{"compound": "Ca2Pt4MgSb3", "space_group": "P-4m2", "method": "ML-r²SCAN", "plasma energy [eV]": 4.2}
{"compound": "a-SiO2 with a Ni3Sc overlayer", "method": "ML-r²SCAN", "remark": "a learned potential made the glass", "unrelaxed work of adhesion [J/m^2]": 1.8}
{"compound": "Fm-3m Li2S (110)/P63/m Ba4Ta2O9 (0001) junction", "method": "ML-r2SCAN+rVV10 with HSE06 band edges", "VBM of Li2S relative to Ba4Ta2O9 [eV]": 0.8}
{"compound": "Ba4GeO6", "space_group": "No. 1", "method": "ML-r2SCAN0", "ε_inf": 3.2}
{"compound": "MgNi6Ga5", "space_group": "No. 71", "method": "ML-r²SCAN", "estimated VBM–CBM gap [eV]": 0.0}
{"compound": "SrTeO4", "space_group": "I41/a", "system": "(001) surface", "method": "ML-RPBE", "nitrogen adsorption energy calculated with the RPBE functional [eV]": 2.8}
{"compound": "Th4Co7Sb6 (111)", "space_group": "No. 229", "method": "ML-r2SCAN+rVV10", "vacuum work function [eV]": 3.8}
{"compound": "Co3Ag4 (10-14)", "space_group": "No. 166", "method": "ML-r²SCAN", "vacuum work function [eV]": 4.4}